ML-r2SCAN and HSE06 gives trigonal TiK2F6 (P-3m1, trigonal) a high-frequency dielectric constant ε∞ of 2.2.

ML-r2SCAN predicts that Ba2Hf9Ti2O24 (Cmc21) has a high-frequency dielectric constant ε∞ of 4.4.

ML-HSE06, on the structure from r2SCAN+U predicts that Al2Mo3GeO11 (P-1) has a high-frequency dielectric constant ε∞ of 5.3.

ML-r2SCAN+U and HSE06 gives rhombohedral Cu2MnB3F15 (R3, rhombohedral) a high-frequency dielectric constant ε∞ of 2.0.